Learned estimates of DFT results for known or invented materials (not simulated directly)

ML-r2SCAN+rVV10 run on rhombohedral Rb3HoNb3H2Br19 (R-3m), at T = 300 K finished: phonon frequency below which 90% of the heat is carried = 104 cm^-1
ML-r2SCAN meta-GGA run on MgZrPdAu (F-43m) finished: density ρ = 9.7 g cm⁻³
ML-r2SCAN meta-GGA run on monoclinic BiLuO3 (P21/c) finished: ωLO,max = 631 cm^-1
ML-r2SCAN meta-GGA run on MnGe4S5 (I4) finished: lowest energy among non-FM spin configurations, referenced to FM = -18 meV per magnetic atom
ML-r2SCAN+rVV10 run on Rb2PtSb2O6 (P1) finished: estimated spin-orbit-corrected direct band-gap energy = 2.08 eV
ML-r2SCAN meta-GGA run on trigonal Sc3CO2 (P-3m1) finished: ⟨ε2^inter⟩ (800–2500 nm) = 3.1
ML-r2SCAN meta-GGA run on tetragonal Pd9Ga2As (P4/mmm) finished: C11 = 213 GPa
ML-r2SCAN+rVV10 run on orthorhombic Rb2AgTaTe4 (Fddd), neutral Te vacancy finished: M_tot(with vacancy) − M_tot(pristine) = -0.005 Bohr magnetons